* Ag2CoSc8 (space group C2/m): ML-r2SCAN ΔEf -0.1 eV per atom
* Ga3AlAs4 (space group P-43m), Al migration by the interstitial mechanism, charge: 3, path: the easiest: ML-r²SCAN+rVV10 on a learned potential's paths migration barrier 1.0 eV
* KxNa1−xTaO3 (x = 0.5)–Ba0.5Pb0.5Zr0.5Sn0.5O3 heterointerface, (001) orientation, at the in-plane lattice constant of LaScO3: an ML model of a dielectric-dependent hybrid+SOC (remark: this method failed a lab check) barrier height for electrons going from the first layer to the second layer 1.0 eV
* TiAl(101) on SrF2(110) (fluorite structure): ML-r²SCAN+rVV10 (remark: this method failed a lab check) interfacial work of separation 0.7 J/m^2
* Al2H4MnO10Rb3 (space group P2): ML-r2SCAN high-frequency dielectric constant ε∞ (r2SCAN) 2.8
* ML PdS2/NbS2: ML-r²SCAN+rVV10 with HSE06 band edges (remark: this method failed a lab check) n-type barrier height 1.7 eV
* Ba2SeTe(10-17) surface (space group R-3m), from the bulk band edges: ML-HSE06 VBM depth below vacuum 4.9 eV
* Au4In7Sr3 (space group C2/m): ML-r2SCAN ħω_p 3.9 eV
* tetragonal Ba2HfS4(001)/cubic PbSe(110) heterojunction: ML-r²SCAN+rVV10 with HSE06 band edges barrier height for holes going from the film to the substrate -1.1 eV
* Sr0.5Pb0.5SnO3/CaZrO3 on SrHf0.75Ti0.25O3(001): an ML model of a dielectric-dependent hybrid+SOC (remark: this method failed a lab check) barrier height for electrons going from the first layer to the second layer 2.0 eV
* PRuS3 (space group R3c): ML-HSE06 predicted band-gap energy 0.6 eV
* crystalline Pb3HfN4 gate electrode on a-HfSiO4, with 7 O/nm² at the interface: ML-r2SCAN (remark: a learned potential made the glass) unrelaxed W_sep 1.9 J/m^2